Calculated results with some random noise added

Calculations on a complex of B on the Be site and Li on the Be site in wurtzite BeO (P63mc) with approximate HSE06 yield a (0/-2) level measured from the valence band maximum of 7.83 eV.

Calculations on the Zn vacancy next to Li on the Zn sublattice in InGaZnO4 (P2/m) (an ordered alloy) with approximate HSE06 yield a transition level for -2/-3 relative to the VBM of 1.95 eV.